Learned estimates of DFT results (not first-principles results):

formula  space group  case  theory  remark  result
tetragonal BaCaMg6AgAu3  #123  -  ML-DFT (r2SCAN)  -  ħω_p 4.74 eV
orthorhombic RbLiThSe3  #63  -  ML-r²SCAN+rVV10  -  electron band mass 0.96 mₑ
NaGd2CuS4  Cmcm  -  ML-DFT (r2SCAN)  -  estimated VBM–CBM gap 1.18 eV
Ag2HgICl3  Cm  -  ML-r²SCAN+rVV10  -  formation energy per atom -0.58 eV atom⁻¹
hexagonal Hf5Ga2B8  #187  -  ML-DFT-PBEsol  -  bulk modulus K 201 GPa
LaScSiO5  C2/c  (110) surface  ML-DFT (r2SCAN)  -  surface energy γ 1.14 J/m^2
amorphous Fe93Al7 oxide  -  -  ML-r²SCAN with HSE06's shift  a learned potential made the glass; this method failed a lab check  estimated band gap energy by the Tauc method 3.80 eV
SbBa gate on a-HfO2  -  -  ML-DFT (r2SCAN)  a learned potential made the glass; this method failed a lab check  Φm,eff 3.46 eV
SrBi2O(FeO3)2  P63/m  -  ML-r²SCAN+rVV10  -  mh* 3.4 mₑ
Rb2BaThSe4  P2/m  Ba on Rb's site  ML-hybrid DFT (HSE06)  further charges may be stable  (0/+1) defect level above the top of the valence band 2.64 eV
monoclinic zinc chromate (ZnCrO4)  #12  (10-2) surface  ML-DFT (r2SCAN)  -  ionization energy 7.60 eV
cubic Co2MnSi(110)/hexagonal CaAgAs(10-10) Schottky contact, lattice match 2  -  -  ML-r²SCAN+rVV10 with HSE06 band edges  this method failed a lab check  Schottky barrier Φn -0.01 eV